La2B2Cl in Cmmm by ML-r2SCAN+rVV10 -> shear modulus 39.8 GPa
Co2Si3Te3 in R-3, tellurium self-interstitial by ML-r2SCAN+rVV10 with HSE06 band edges (remark: further charges may be stable) -> ε(+1/0) − Ev 0.58 eV
InGaP2(110) with an YZn12 overlayer by ML-DFT-r2SCAN -> γ_int 0.57 J m-2
Cr9W in P4/m by ML-DFT-r2SCAN -> plasma energy ħω_p (r2SCAN) 2.75 eV